A fitted model's guesses for materials that may not exist (not simulated directly)

rock salt-structured TiC (001)/Pd (111) interface / ML-r2SCAN+rVV10 (remark: this method failed a lab check) / work of separation: 3.21 J/m²
β-NaFeO2-structured LiGaO2 (100)/RuAl (110) interface / ML-r2SCAN+rVV10 (remark: this method failed a lab check) / work of separation: 2.03 J/m²
rutile-structured SnO2 (100)/Ag (001) interface / ML-r2SCAN+rVV10 (remark: this method failed a lab check) / work of separation: 0.99 J/m²
Mg-terminated cubic perovskite-structured KMgF3 (001)/Au (111) interface / ML-r2SCAN+rVV10 (remark: this method failed a lab check) / work of separation: 0.48 J/m²
Sr-terminated orthorhombic perovskite-structured SrZrO3 (101)/Bi (0001) interface / ML-r2SCAN+rVV10 (remark: this method failed a lab check) / work of separation: 0.37 J/m²
K-terminated cubic perovskite-structured KMgF3 (001)/Al3Sc (111) interface / ML-r2SCAN+rVV10 (remark: this method failed a lab check) / work of separation: 0.34 J/m²
B-terminated CuAl2-structured Ta2B (001)/Pt (111) interface / ML-r2SCAN+rVV10 (remark: this method failed a lab check) / work of separation: 5.05 J/m²
fluorite-structured SrF2 (110)/CoAl (110) interface / ML-r2SCAN+rVV10 (remark: this method failed a lab check) / work of separation: 0.48 J/m²
MnP-structured NiGe (111)/CuPd (110) interface / ML-r2SCAN+rVV10 (remark: this method failed a lab check) / work of separation: 3.03 J/m²
TiAl(101) on K-ended KMgF3(001) (cubic perovskite structure) / ML-r2SCAN+rVV10 (remark: this method failed a lab check) / work of separation: 0.36 J/m²
fluorite-structured CdF2 (110)/Ni (111) interface / ML-r2SCAN+rVV10 (remark: this method failed a lab check) / work of separation: 1.24 J/m²
Ru(0001) on Li3PO4(010) (lithiophosphate structure) / ML-r2SCAN+rVV10 (remark: this method failed a lab check) / work of separation: 0.78 J/m²
X1 oxyorthosilicate-structured La2SiO5 (−101)/TiN (001) interface / ML-r2SCAN+rVV10 (remark: this method failed a lab check) / work of separation: 1.07 J/m²
Sr-terminated orthorhombic perovskite-structured SrHfO3 (010)/Pb (001) interface / ML-r2SCAN+rVV10 (remark: this method failed a lab check) / work of separation: 0.49 J/m²
Os(0001) on Hf-ended HfB2(0001) (aluminium diboride structure) / ML-r2SCAN+rVV10 (remark: this method failed a lab check) / work of separation: 5.93 J/m²
fluorite-structured NiSi2 (110)/Cu3Au (111) interface / ML-r2SCAN+rVV10 (remark: this method failed a lab check) / work of separation: 2.68 J/m²
Ca(111) on Pd-ended PdCoO2(0001) (delafossite structure) / ML-r2SCAN+rVV10 (remark: this method failed a lab check) / work of separation: 4.46 J/m²
Au(001) on Ca-ended CaTiO3(010) (orthorhombic perovskite structure) / ML-r2SCAN+rVV10 (remark: this method failed a lab check) / work of separation: 0.85 J/m²
Cd(0001) on LaOCl(001) (matlockite structure) / ML-r2SCAN+rVV10 (remark: this method failed a lab check) / work of separation: 0.30 J/m²
La(111) on Mg-ended KMgF3(001) (cubic perovskite structure) / ML-r2SCAN+rVV10 (remark: this method failed a lab check) / work of separation: 0.69 J/m²
bismite-structured Bi2O3 (−101)/Ag (001) interface / ML-r2SCAN+rVV10 (remark: this method failed a lab check) / work of separation: 0.64 J/m²
rock salt-structured TaC (001)/Pd (001) interface / ML-r2SCAN+rVV10 (remark: this method failed a lab check) / work of separation: 3.41 J/m²
CuAl2-structured Ni2B (112)/Cr (110) interface / ML-r2SCAN+rVV10 (remark: this method failed a lab check) / work of separation: 4.43 J/m²
antifluorite-structured Li2O (110)/Cu (111) interface / ML-r2SCAN+rVV10 (remark: this method failed a lab check) / work of separation: 1.05 J/m²
Sn-terminated 211 MAX-structured Ti2SnC (0001)/CoAl (110) interface / ML-r2SCAN+rVV10 (remark: this method failed a lab check) / work of separation: 2.68 J/m²
wolframite-structured InTaO4 (−111)/Cu (111) interface / ML-r2SCAN+rVV10 (remark: this method failed a lab check) / work of separation: 1.16 J/m²
rock salt-structured ZrN (001)/Li (110) interface / ML-r2SCAN+rVV10 (remark: this method failed a lab check) / work of separation: 1.54 J/m²
ζ-Fe2N-structured W2C (111)/Cd (0001) interface / ML-r2SCAN+rVV10 (remark: this method failed a lab check) / work of separation: 2.19 J/m²
Al2O3 (100) (β-gallia type)/Ga (010) interface / ML-r2SCAN+rVV10 (remark: this method failed a lab check) / work of separation: 0.29 J/m²
Ga2O3 (010) (β-gallia type)/Cr (110) interface / ML-r2SCAN+rVV10 (remark: this method failed a lab check) / work of separation: 3.08 J/m²
C (111) (diamond type)/Zn (0001) interface / ML-r2SCAN+rVV10 (remark: this method failed a lab check) / work of separation: 0.62 J/m²
Au(001) on SrO-ended SrTiO3(001) (cubic perovskite structure) / ML-r2SCAN+rVV10 (remark: this method failed a lab check) / work of separation: 0.82 J/m²